Machine-learning estimates for materials that may not exist

With ML-r²SCAN, we obtain for the (010) surface of ZnWO3F2 [C2/m, no. 12] (from the bulk band edges) an ionization energy of 8.24 eV. With ML-r²SCAN, we obtain for CaZn2In [Fm-3m] a bulk modulus B0 of 53 GPa. Calculations on PbTiO3(100) [Pm-3m] with a WTe2(001) [Pmn21] overlayer with ML-r2SCAN+rVV10 (remark: this method failed a lab check) yield an interface separation energy of 0.44 J m⁻². With ML-r²SCAN, we obtain for melt-quenched amorphous Al-Hf-Nb-O (cation ratio Al:Hf:Nb = 66:29:5) (remark: a learned potential made the glass) a dielectric constant κ (static) of 12.5. Calculations on BiVO4(110) [C2/c] with a PrSF(001) [P4/nmm] overlayer with ML-r2SCAN+rVV10 (remark: this method failed a lab check) yield an interface separation energy of 0.53 J m⁻². With ML-r²SCAN, we obtain for Zr and K on each other's sites in KZr2(PO4)3 [R-3c] (charge: 0) a defect formation energy E_form of a closely spaced antisite pair of 5.98 eV. Calculations on the β-Al0.5Ga1.5O3–β-Al1.25In0.25Ga0.5O3 heterointerface (substrate: β-Al0.25Ga1.75O3(001)) with an ML model of a dielectric-dependent hybrid with spin–orbit coupling (remark: this method failed a lab check) yield a valence band offset Ev(first layer) − Ev(second layer) of 0.22 eV. With ML-r2SCAN+rVV10 with HSE06 band edges, we obtain for Nb(110) in contact with Na2O(111) an Ec − EF at the interface of 2.31 eV. With ML-PBE0, we obtain for Ba2CdUO6 [Fm-3m, no. 225] a low-frequency dielectric constant of 20.1. With ML-r²SCAN, we obtain for ScPd on CdSe(000-1) an interface energy E_int of -0.65 J m⁻². Calculations on the (10-10) surface of Gd6FeBi2 [P-62m] with ML-r2SCAN+rVV10 yield a work function φ of 3.21 eV. With ML-HSE, we obtain for Cl incorporated on the O sublattice (ClO) in CaGeO3 [Pnma, no. 62] (remark: further charges may be stable) a (0/−1) thermodynamic transition level above the valence band edge of 4.07 eV.